Estimates for ideal, clean interfaces

Compound	Theory	Remark	Result
P21/c Ca3WO6(010) on I4mm BaSrTi2O6(100) [perovskite (110)]	estimated r²SCAN+rVV10	-	work of interfacial separation 1.69 J/m2
P21/m Ir4Si5(001) on P63/mmc Lu(0001)	estimated r²SCAN+rVV10	-	work of interfacial separation 4.23 J/m2
film of cubic Ir(100) on tetragonal ZnGa2Se4(100)	estimated r²SCAN+rVV10	this method failed a lab check: work of separation	work of interfacial separation 2.58 J/m2
Ni(111) bonded to α-MoB-structured WB(110)	estimated r²SCAN+rVV10	this method has passed no lab check, and failed one on pairs that react	work of separation (WoS) 4.32 J/m2
film of MAX-phase Ti2GaN(0001) on β-Li3Sb(110)	estimated r²SCAN+rVV10	this method failed a lab check: work of separation	work of interfacial separation 2.17 J/m2
Pmmn CuTe(001) on Fm-3m Li3Sb(111)	estimated r²SCAN+rVV10	this method failed a lab check: work of separation	work of interfacial separation 0.55 J/m2
film of cubic YH2(111) on hexagonal NdGa2(0001)	estimated r²SCAN+rVV10	-	work of interfacial separation 1.64 J/m2
film of cubic CoSi(111) on cubic HfRu(100)	estimated r²SCAN+rVV10	-	work of interfacial separation 5 J/m2
R-3 Mo3Te4(10-11) on Pnma HfSi(210)	estimated r²SCAN+rVV10	-	work of interfacial separation 1.39 J/m2
film of cubic CsPbCl3(100) on cubic BaO(100)	estimated r²SCAN+rVV10	-	work of interfacial separation 0.66 J/m2
film of orthorhombic FeSi2(201) on tetragonal ScVO4(110)	estimated r²SCAN+rVV10	-	work of interfacial separation 1.14 J/m2
film of orthorhombic Ti3B4(001) on cubic Si(110)	estimated r²SCAN+rVV10	this method failed a lab check: work of separation	work of interfacial separation 3.26 J/m2
film of trirutile MgSb2O6(100) on cubic CdTe(100)	estimated r²SCAN+rVV10	-	work of interfacial separation 0.54 J/m2
I4/mmm Gd2BiO2(001) on Pnma Ru4Si3(001)	estimated r²SCAN+rVV10	-	work of interfacial separation 2.94 J/m2
R-3m PtCoO2(01-12) on Pm-3m PrHg(100)	estimated r²SCAN+rVV10	-	work of interfacial separation 3.5 J/m2
film of rhombohedral PdCoO2(01-15) on cubic ScAl3(100)	estimated r²SCAN+rVV10	-	work of interfacial separation 3.93 J/m2
Pm-3m YMg(100) on P2/c GdTaO4(001)	estimated r²SCAN+rVV10	this method failed a lab check: work of separation	work of interfacial separation 2.68 J/m2
film of tetragonal ZnGeAs2(110) on orthorhombic CaZrO3(001)	estimated r²SCAN+rVV10	-	work of interfacial separation 1.08 J/m2
film of monoclinic NdNbO4(22-1) on rhombohedral NaHoS2(0001)	estimated r²SCAN+rVV10	-	work of interfacial separation 0.6 J/m2
film of tetragonal TiGa3(112) on hexagonal LiPd(10-10)	estimated r²SCAN+rVV10	-	work of interfacial separation 2.99 J/m2
film of cubic TiRu(110) on orthorhombic HfSi(110)	estimated r²SCAN+rVV10	-	work of interfacial separation 3.58 J/m2
film of CrB-type NiB(010) on trigonal Co2AlSi2(01-11)	estimated r²SCAN+rVV10	-	work of interfacial separation 2.63 J/m2
film of defect chalcopyrite ZnAl2Se4(100) on hexagonal GaN(11-20)	estimated r²SCAN+rVV10	-	work of interfacial separation 0.47 J/m2
film of FeB-type TiB(001) on cubic YbHg(111)	estimated r²SCAN+rVV10	-	work of interfacial separation 2.45 J/m2